Surrogate-model predictions

| crystal | space group | system | method | result |
|---|---|---|---|---|
| rhombohedral LaAlO3 | R-3c | complex of Sn at a La site and an extra, interstitial K atom | surrogate HSE06 | binding energy in the neutral charge state 2.26 eV |
| monoclinic ZrO2 | - | nearest-neighbor pair of an iron atom at an interstitial site and interstitial iron | ML-HSE06 | fixed-charge binding energy (q = 0) 0.42 eV |
| 4H-SiC | - | nearest-neighbour configuration of a single Cr interstitial and a single Pd atom replacing C | ML-predicted HSE06 | binding energy at E_F = the valence band's top -0.31 eV |
| wurtzite AlN | P63mc | Ge on Al's site next to W on Al's site | ML-estimated HSE06 | equilibrium binding energy at the conduction band's bottom 0.45 eV |
| In0.5Ga0.5As, with In and Ga in alternate (001) planes (the real alloy is mostly random) | - | interstitial Cu in the first coordination shell of a single La atom replacing Ga | ML-estimated HSE06 | equilibrium binding energy at the valence band's top 0.16 eV |
| alpha-Al2O3 | R-3c | O atom at an interstitial site beside Li replacing an Al atom | ML-estimated HSE06 | binding energy associated with Li_Al(-2) + O_i(-2) → Li_Al–O_i(-4) -0.89 eV |
| silicon | - | Pd on Si's site next to Zn on Si's site | ML-HSE06 | energy gain upon Pd_Si(+1) + Zn_Si(-1) → Pd_Si–Zn_Si(0) 1.93 eV |
| monoclinic Ga2O3 | - | Ca on Ga's site next to Nb on Ga's site | ML-predicted HSE06 | association energy for Ca_Ga(-1) + Nb_Ga(+2) → Ca_Ga–Nb_Ga(+1) 1.07 eV |
| polar orthorhombic HfO2 | - | W_Hf substitutional defect directly beside an extra Cu atom between lattice sites | estimated HSE06 | energy gain upon W_Hf(0) + Cu_i(+1) → W_Hf–Cu_i(+1) 0.51 eV |
| wurtzite ZnO | - | Ti_Zn substitutional defect and the Li interstitial on neighbouring sites | ML-estimated HSE06 | reaction energy gain for Ti_Zn(+1) + Li_i(+1) → Ti_Zn–Li_i(+2) -0.56 eV |
| rutile GeO2 | - | Ca_Ge-P_Ge complex | surrogate HSE06 | stabilization energy of the pair in Ca_Ge(+1) + P_Ge(+1) → Ca_Ge–P_Ge(+2) 0.59 eV |
| C-type yttrium oxide | - | Hf-on-Y substitution complexed with vanadium in an interstitial position | surrogate HSE | association energy (E$_{F}$ at midgap, > 0 is attractive) -0.38 eV |